Estimated by a model fitted to DFT

ML-predicted r²SCAN+rVV10 gives Imm2 Cu2SnTe3(101) on Pnma ThS2(001) (remark: this method failed a lab check: work of separation) an ideal work of separation (W_sep) of 0.76 J/m2.